compound & space group & system & method & remark & result \\
\hline
a-Si₂₄.₄Al₇.₁Zr₃.₉O₅₉.₅N₅.₂ & - & - & ML-r2SCAN with HSE06's shift & a learned potential made the glass; this method failed a lab check & estimated E_Tauc 5.25 eV \\
orthorhombic Ga1 La1 Pt1 (201) surface & #62 & - & ML-DFT-r2SCAN & - & electron work function 3.11 eV \\
thoreaulite (SnTa₂O₆) & - & substitutional N on the O site, in the growth that favours it most & ML-r2SCAN with HSE06 band edges & further charges may be stable & formation energy ΔEf with the Fermi level at the center of the bandgap 1.41 eV \\
a-Y₁₇.₄Si₁₇.₄Mg₃.₉O₅₃.₉N₇.₃ & - & - & ML-DFT-r2SCAN & a learned potential made the glass & energy of formation -3.10 eV per atom \\
Ti₀.₅Si₀.₅O₁.₄₅N₀.₃₆/4H-SiC & - & - & ML-r2SCAN with hybrid band edges & a learned potential made the glass; this method failed a lab check & electron tunneling barrier 0.36 eV \\
P-3m1 Sm2O2S(0001) on P63/mmc AgAlO2(10-10) & - & - & ML-r2SCAN+rVV10 with HSE06 band edges & 4f levels left out & VBO (Sm₂O₂S − AgAlO₂) 0.40 eV \\
V3Sn on O-terminated diamond(001) & - & - & ML-r2SCAN with HSE06 band edges & this method failed a lab check & n-type barrier height 2.94 eV \\
CaSc2O(YbO3)2 & R-3c & Sc on Ca's site & ML-r2SCAN with HSE06 band edges & further charges may be stable & (0/-1) level relative to the valence band maximum 4.43 eV \\
single-layer arsenene on a Nb (110) electrode & - & - & ML-r2SCAN+rVV10 & - & work of separation without relaxation 2.81 J/m^2 \\
monoclinic Ba2 Ca1 Co1 F14 Nb2 & #15 & - & ML-r2SCAN+U & - & effective mass of a hole (m*h) 29.5 m0 \\
β-Al1.25In0.5Ga0.25O3/β-Al0.75In0.5Ga0.75O3 on β-Ga2O3(001) & - & - & an ML model of a dielectric-dependent hybrid + SOC & this method failed a lab check & VBO (β-Al₁.₂₅In₀.₅Ga₀.₂₅O₃ − β-Al₀.₇₅In₀.₅Ga₀.₇₅O₃) -0.23 eV \\
HgCdSeS & R3m & Na on Cd's site & ML-DFT-HSE06 & further charges may be stable & (0/-1) level relative to the valence band maximum 0.01 eV \\
amorphous Mg31Zr27Si25Al17 oxynitride with 23% N & - & - & ML-DFT-r2SCAN & a learned potential made the glass & DC dielectric constant 12.9 \\
tetragonal As5 Ba1 Be2 Cd3 K3 & #129 & - & ML-G0W0 with spin-orbit coupling & - & estimated VBM–CBM gap 1.27 eV \\
amorphous Hf42Y29Al29 oxide & - & - & ML-r2SCAN with HSE06's shift & a learned potential made the glass; this method failed a lab check & estimated E_Tauc 5.66 eV \\
single-layer MoS₂ on a VN (100) electrode & - & - & ML-r2SCAN+rVV10 & - & work of separation without relaxation 0.68 J/m^2 \\
Co (0001) deposited on B-terminated TiB₂ (0001) (aluminium diboride structure) & - & - & ML-r2SCAN+rVV10 & this method failed a lab check & work of separation W_sep 5.01 J/m^2 \\
C14H15N5S & P-1 & at 300 K & ML-DFT-r2SCAN & - & phonon thermal conductivity of the isotopically pure crystal 1.43 W/(m K) \\
In0.4375Al0.5625As0.4375P0.5625/InP on InP(001) & - & - & ML-HSE06 + SOC & this method failed a lab check & VBO (In₀.₄₃₇₅Al₀.₅₆₂₅As₀.₄₃₇₅P₀.₅₆₂₅ − InP) 0.04 eV \\
a-SiO₂/(Dy,Y)Ox/a-HfO₂ (Dy:Y = 50:50 in the interlayer) & - & - & ML-DFT-r2SCAN & a learned potential made the glass; this method failed a lab check; the HfO2 is largely crystalline & ΔVth -0.390 V \\
orthorhombic Br1 I2 Mg1 Rb1 (001) surface & #62 & - & ML-DFT-r2SCAN & - & surface energy 0.13 J/m^2 \\
monoclinic Mn1 Mo2 O8 Rb1 & #12 & - & ML-DFT-HSE06 & - & formation energy -1.97 eV per atom \\
SrNb2O6 & P-31m & interstitial O & ML-DFT-HSE06 & further charges may be stable & (+1/0) level relative to the valence band maximum 1.31 eV \\
TiFeCoSi & F-43m & (100) surface & ML-RPBE & - & DFT-RPBE adsorption energy E_ads of H -0.71 eV \\
amorphous B at 3.289 g/cm³ & - & - & ML-r2SCAN+rVV10 & a learned potential made the glass & Young's modulus E 588 GPa \\
tetragonal Au1 Ge2 In1 Ni2 & #99 & - & ML-DFT-r2SCAN & - & elastic shear modulus 31.3 GPa \\
GaN (112̄0) [P6₃mc]/NaAu (110) [Pm3̄m] stack & - & - & ML-r2SCAN+rVV10 & this method failed a lab check & work of separation W_sep 1.07 J/m^2 \\
InTi5Te8 & C2/m & (20-3) surface & ML-r2SCAN+rVV10 & - & surface energy 0.43 J/m^2 \\
cobalt containing dissolved hafnium at 900 kelvin & - & - & ML-DFT-r2SCAN & - & free energy of solute segregation to grain boundaries -0.75 eV \\
ZnSe0.4375Te0.5625/GaSb on GaAs(001) & - & - & ML-HSE06 + SOC & this method failed a lab check & CBO (GaSb − ZnSe₀.₄₃₇₅Te₀.₅₆₂₅) -0.25 eV \\
copper containing dissolved sulfur at 500 kelvin & - & - & ML-DFT-r2SCAN & - & free energy of solute segregation to grain boundaries -1.00 eV \\
tetragonal Ag3 F16 Rb1 Y4 & #88 & - & ML-r2SCAN0 & - & optical dielectric constant 2.33 \\